A fitted model's guesses for possibly hypothetical materials (not simulated directly).

[ML-DFT (r2SCAN)] FeZr₂NbO₈ in I4̄2m: static dielectric constant = 70
[ML-r2SCAN and r2SCAN+rVV10] gallium(III) sulfide in Imm2: static dielectric constant = 9.0
[ML-r2SCAN and HSE06] BaSrHfS₄ in P1: static dielectric constant = 23.9
[ML-DFT (r2SCAN)] Rb2HPO3 in Pnma: static dielectric constant = 6.43
[ML-DFT (r2SCAN)] CdLa₂O₄ in Fd3̄m: static dielectric constant = 18.2
[ML-r2SCAN and r2SCAN+rVV10] CsZn₃I₇ in P3m1: static dielectric constant = 7.3
[ML-DFT (r2SCAN)] Sm2O2(O2) in P-3m1: static dielectric constant = 13.0
[ML-DFT (r2SCAN)] CuInZrO₄ in Imma: static dielectric constant = 21.0
[ML-DFT (r2SCAN)] RbKZnSn in P2₁/m: static dielectric constant = 13.5
[ML-DFT (r2SCAN)] Lu₃GaO₆ in R3̄: static dielectric constant = 12.5
[ML-DFT (r2SCAN)] Sr₂ThF₈ in I4/mmm: static dielectric constant = 8.4
[ML-hybrid DFT (HSE06)] Sr₅Sc₆O₁₄ in Fdd2: static dielectric constant = 21.9
[ML-r2SCAN+U and HSE06] SrCrF5 in P3m1: static dielectric constant = 6.7
[ML-r2SCAN+U and HSE06] Mg₂CrTaO₆ in P2₁/m: static dielectric constant = 25.9
[ML-DFT (r2SCAN)] RbLaCr2O8 in P4/nnc: static dielectric constant = 8.8
[ML-r2SCANh] LiGa₂Cu₃AgO₇ in P1̄: static dielectric constant = 11.6
[ML-r2SCAN and HSE06] Li₈NbO₆ in P1̄: static dielectric constant = 12.6
[ML-DFT (r2SCAN)] zirconium pyroarsenate in C2/c: static dielectric constant = 10.6
[ML-r2SCAN and HSE06] Ba₂PbCeO₆ in R3̄: static dielectric constant = 29.4
[ML-r2SCANh] Sr₂Lu₂Am₂PtO₉ in C2/c: static dielectric constant = 20.3
[ML-r2SCAN+U and HSE06] SmZnFeSnO₆ in Pc: static dielectric constant = 18.6
[ML-DFT (r2SCAN)] Al₂SbAs in Pmn2₁: static dielectric constant = 11.4
[ML-r2SCAN+U, with HSE06's ε∞] BaCd₃Ge₄S₁₂ in P6̄m2: static dielectric constant = 10.2
[ML-r2SCAN+U and HSE06] SrNbO₃ in P2₁/m: static dielectric constant = 17.3
[ML-DFT (r2SCAN)] CaMnSb₄O₁₂ in Pbam: static dielectric constant = 12.4
[ML-DFT (r2SCAN)] LiAgNp₂O₂Te₂ in P4̄m2: static dielectric constant = 22.5
[ML-r2SCAN and r2SCAN+rVV10] bismuth sulfide in Pnma: static dielectric constant = 68
[ML-r2SCAN+U and HSE06] Na2CuTiO4 in P-1: static dielectric constant = 21.1
[ML-r2SCANh] SrZnGa₄O₈ in Imm2: static dielectric constant = 13.8
[ML-DFT (r2SCAN)] WTeO₆ in Fm3̄m: static dielectric constant = 31.4
[ML-r2SCAN+U and HSE06] Li₂Fe₂O₃ in C2: static dielectric constant = 13.5
[ML-DFT (r2SCAN)] K₂Ba₂H₄IO₆F in Cmcm: static dielectric constant = 9.9